Task: estimate the ML model of the study of a defect (r2SCAN, against HSE06's band edges) result for Pt at an interstitial site in cadmium diphosphide (CdP$_{2}$) (P4$_{3}$2$_{1}$2) (remark: further charges may be stable).
Answer: energy of formation of the defect with the Fermi energy at the gap centre, in the growth limit that favours it 2.22 eV

Task: estimate the ML-r2SCAN+U result for Ba$_{2}$NiNb$_{2}$O$_{8}$ (C2/c).
Answer: hole mass 6.9 m₀

Q: What does ML-r2SCAN meta-GGA give for TaVMo$_{7}$N$_{12}$ (Cm)?
A: The estimated energy gap is 0.00 eV.

Q: What does ML-r2SCANh give for MgCu$_{2}$Ag$_{4}$Se$_{4}$ (R$\bar{3}$m) (remark: without LO-TO splitting)?
A: The highest phonon wavenumber at q = 0 (without LO–TO splitting) is 299 cm⁻¹.